Machine-learning estimates

Within ML-r²SCAN+rVV10, double-layer La2TeI2 (remark: this method failed a lab check) is found to have an interfacial work of separation of 0.21 J/m^2.

Within an ML model of the study of adsorption in HSE06+D4 (starting from r²SCAN's structures), the (112) surface of SmRh2Sn2 in P4/nmm is found to have a H adsorption energy (HSE06+D4) of -0.8 eV.

Within ML-DFT-r2SCAN, BaAg2Ga in P-3m1 is found to have a bulk resistivity at room temperature of 32 μΩ-cm.

the ZnTe/Al0.9375Ga0.0625Sb interface, strained to AlSb (001) was studied in ML-HSE06+SOC (remark: this method failed a lab check), where its Ev(ZnTe) - Ev(Al0.9375Ga0.0625Sb) equals -0.3 eV.

Within ML-DFT-r2SCAN, La2Ga2Cu3 in C2/m is found to have a K0 of 74 GPa.

CuPd(110) on C(001) (diamond structure) was studied in ML-r²SCAN+rVV10 with HSE06 band edges, where its electron Schottky barrier equals 4.5 eV.

IrSi on a 3C-SiC(100) substrate was studied in ML-r²SCAN with HSE06 band edges (remark: this method failed a lab check), where its electron Schottky barrier equals 0.6 eV.

Within ML-r²SCAN+rVV10, the LiF(110)–Rh(001) interface (remark: this method failed a lab check) is found to have an ideal work of separation (W_sep) of 0.7 J/m^2.

Within ML-r²SCAN with hybrid band edges, the amorphous Hf0.8B0.2O1.9/GaN interface (remark: a learned potential made the glass; this method failed a lab check) is found to have an electron tunneling barrier of 2.2 eV.

Within ML-r²SCAN+rVV10 with HSE06 band edges, Ge on Se's site in AgGaP2Se6 in P-31c (in the growth that favours it most) (remark: further charges may be stable) is found to have a defect formation energy E^f for a mid-gap Fermi level of 1.6 eV.

Within ML-DFT-r2SCAN, Ca2MgCu3Ga4 in P-4m2 is found to have a plasma energy ħω_p of 5.9 eV.

non-crystalline Zr0.45C0.1N0.45 (3.137 g/cc) was studied in ML-r²SCAN+rVV10 (remark: a learned potential made the glass), where its E_form equals -1.2 eV atom⁻¹.

Within ML-r²SCAN+U+rVV10, the (110) surface of InVO4 in C2/m is found to have an ionisation energy of 7.1 eV.

Within ML-DFT-r2SCAN, BaNd2ZnS5 in I4/mcm is found to have a shear elastic modulus of 37 GPa.

Within ML-DFT-HSE06, Ge6H3RbN2O4 in Cc is found to have an optical permittivity ε_opt of 3.7.

Within ML-r²SCAN+rVV10, Hg3Mg3Zn2S8 in R3m (temperature: 300) is found to have an isotopically pure average lattice thermal conductivity at 300 K (r2SCAN, BTE) of 1.8 W m⁻¹ K⁻¹.

Within ML-r²SCAN+rVV10, the (041) surface of CsMgNpTe3 in Cmcm is found to have an ionisation energy of 3.9 eV.

A neutral Zn vacancy in ZnGaAlO4 in Imma (Zn-rich) was studied in ML-DFT-r2SCAN, where its defect formation energy equals 7.0 eV.

double-layer ThTeSe4 was studied in ML-r²SCAN+rVV10 (remark: this method failed a lab check), where its interfacial work of separation equals 0.27 J/m^2.

amorphous Sb31Ge45Te24 was studied in ML-r²SCAN+rVV10 (remark: a learned potential made the glass), where its elastic modulus (E) equals 39 GPa.

The (Ge_Zn + Zn_Ge) defect complex in ScZnGe in Pnma (charge: 0) was studied in ML-DFT-r2SCAN, where its formation energy of a close antisite pair equals 0.8 eV.

KMgAl2AgTe5 in Pm was studied in ML-DFT-r2SCAN, where its effective mass of holes equals 0.7 m_e.

Within ML-r²SCAN and r²SCAN+rVV10, C2H5CdN3O5Se in P-1 is found to have a static dielectric constant of 5.1.

MgHg4Te5 in I-4 was studied in ML-DFT-r2SCAN, where its electron band mass equals 0.05 m_e.

Mg3NiB8Si10O36 in C2 was studied in ML-DFT-HSE06, where its predicted energy gap equals 5.7 eV.

The (-111) surface of BaSr2Si2Se2 in P1 (from the bulk band edges) was studied in ML-DFT-HSE06, where its ionisation energy equals 3.7 eV.

Within ML-r²SCAN+rVV10, non-crystalline Hf0.86Si0.14O2 (remark: a learned potential made the glass) is found to have a density of 8.5 g cm⁻³.

NaReO4 in P3_121 was studied in ML-DFT-r2SCAN, where its enthalpy of formation equals -1.9 eV atom⁻¹.

Within ML-r²SCAN+rVV10, P-3m1 Ta2C(0001) on Pna21 MgSiN2(010) (remark: this method failed a lab check) is found to have a separation work of 2.9 J/m^2.

the β-Al0.5Ga1.5O3/β-Al1.25Ga0.75O3 interface, strained to β-Al0.5In0.25Ga1.25O3 (−201) was studied in an ML model of a dielectric-dependent hybrid+SOC (remark: this method failed a lab check), where its Ev(β-Al0.5Ga1.5O3) - Ev(β-Al1.25Ga0.75O3) equals 0.3 eV.

Ce9Tc4Se9O12 in Pm-3m was studied in ML-DFT-r2SCAN, where its K0 equals 107 GPa.

Within ML-DFT-r2SCAN, the (212) surface of Ti2Ru4SnSi in P4/mmm is found to have a work function of 4.0 eV.